Estimated by a model fitted to DFT

MgB$_2$(10$\bar{1}$1) on top of Mg(0001) was studied in ML-r2SCAN+rVV10, where its W$_{sep}$ equals 1.61 J/m2.
P-3m1 MgI2(0001) on I4/mmm K2HgO2(110) was studied in ML-r2SCAN+rVV10, where its W$_{sep}$ equals 0.21 J/m2.
I-42m Cu2CdSiTe4(001) on Pa-3 PtAs2(100) was studied in ML-r2SCAN+rVV10, where its W$_{sep}$ equals 0.89 J/m2.
LaMg(110) on top of MoB(001) was studied in ML-r2SCAN+rVV10, where its W$_{sep}$ equals 3.08 J/m2.
Within ML-r2SCAN+rVV10, I4/mcm Mo5Si3(101) on P-3m1 Ta2C(01-11) is found to have a W$_{sep}$ of 4.48 J/m2.
Hf(10$\bar{1}$1) on top of Ba$_4$Sb$_2$O(101) was studied in ML-r2SCAN+rVV10 (remark: this method failed a lab check: work of separation), where its W$_{sep}$ equals 1.32 J/m2.
Fm-3m Na2Se(111) on Cmc21 Si2N2O(100) was studied in ML-r2SCAN+rVV10, where its W$_{sep}$ equals 0.85 J/m2.
P63/mmc Ti2AlN(10-10) on I4/mmm RbAgO(110) was studied in ML-r2SCAN+rVV10 (remark: this method failed a lab check: work of separation), where its W$_{sep}$ equals 1.14 J/m2.
YPd$_3$(100) on top of TaNi$_3$(001) was studied in ML-r2SCAN+rVV10, where its W$_{sep}$ equals 3.49 J/m2.
Within ML-r2SCAN+rVV10, TiAl(101) on top of AlF$_3$(01$\bar{1}$2) (remark: this method failed a lab check: work of separation) is found to have a W$_{sep}$ of 0.79 J/m2.
YAg(111) on top of TiB(001) was studied in ML-r2SCAN+rVV10, where its W$_{sep}$ equals 2.9 J/m2.
Within ML-r2SCAN+rVV10, TbVO$_4$(110) on top of AcOBr(001) is found to have a W$_{sep}$ of 0.5 J/m2.
Within ML-r2SCAN+rVV10, Mo$_3$Ga(110) on top of Sr$_3$SnO(110) is found to have a W$_{sep}$ of 2.09 J/m2.
CoAl(110) on TiB(101) (FeB structure) was studied in ML-r2SCAN+rVV10 (remark: this method has passed no lab check, and failed one on pairs that react), where its W$_{sep}$ equals 3.44 J/m2.
Pd$_3$Sn(110) on top of TiSi$_2$(111) [Fddd] was studied in ML-r2SCAN+rVV10, where its W$_{sep}$ equals 3.65 J/m2.
Pm-3m CoAl(110) on Im-3m Li(111) was studied in ML-r2SCAN+rVV10, where its W$_{sep}$ equals 2.06 J/m2.
Within ML-r2SCAN+rVV10, ZnO(10$\bar{1}$0) on top of ZnPtF$_6$(01$\bar{1}$2) is found to have a W$_{sep}$ of 0.73 J/m2.
Within ML-r2SCAN+rVV10, P63/mmc Re(10-10) on Pm-3n Nb3Ge(111) is found to have a W$_{sep}$ of 4.57 J/m2.
Within ML-r2SCAN+rVV10, ZnGa$_2$Te$_4$(100) on top of CdSnAs$_2$(100) is found to have a W$_{sep}$ of 1.14 J/m2.
Within ML-r2SCAN+rVV10, ZrIr$_3$(111) on top of Pt(100) is found to have a W$_{sep}$ of 4.88 J/m2.
Within ML-r2SCAN+rVV10, NdB$_6$(111) on top of Au(111) is found to have a W$_{sep}$ of 1.92 J/m2.
Within ML-r2SCAN+rVV10, Ru$_7$B$_3$(0001) on top of Y$_3$TaO$_7$(110) (remark: this method failed a lab check: work of separation) is found to have a W$_{sep}$ of 2.35 J/m2.
YIr$_2$(110) on top of KBr(110) was studied in ML-r2SCAN+rVV10 (remark: this method failed a lab check: work of separation), where its W$_{sep}$ equals 0.74 J/m2.
Fm-3m CoSi2(110) on P21/c Ca3WO6(001) was studied in ML-r2SCAN+rVV10 (remark: this method failed a lab check: work of separation), where its W$_{sep}$ equals 1.48 J/m2.
Within ML-r2SCAN+rVV10, CoGe$_2$(110) on top of WC(10$\bar{1}$0) is found to have a W$_{sep}$ of 3.55 J/m2.
Fd-3m HfMo2(110) on P21/m ZrSe3(001) was studied in ML-r2SCAN+rVV10 (remark: this method failed a lab check: work of separation), where its W$_{sep}$ equals 3.28 J/m2.
Within ML-r2SCAN+rVV10, TiAl(001) on top of ZrIr$_3$(111) is found to have a W$_{sep}$ of 5.42 J/m2.
Co$_2$MnSi(111) on top of Ta$_2$GaC(0001) was studied in ML-r2SCAN+rVV10, where its W$_{sep}$ equals 4.86 J/m2.
In(101) on C(0001) (graphite structure) was studied in ML-r2SCAN+rVV10 (remark: this method failed its lab check), where its W$_{sep}$ equals 0.25 J/m2.
Within ML-r2SCAN+rVV10, CuAl$_2$(211) on top of TiSi$_2$(001) [Cmcm] is found to have a W$_{sep}$ of 2.41 J/m2.
Pnma Ir2Si(001) on P6/mmm YB2(10-11) was studied in ML-r2SCAN+rVV10, where its W$_{sep}$ equals 3.94 J/m2.
Within ML-r2SCAN+rVV10, KMgF$_3$(100) on top of InGaP$_2$(001) [zincblende (100)] is found to have a W$_{sep}$ of 0.69 J/m2.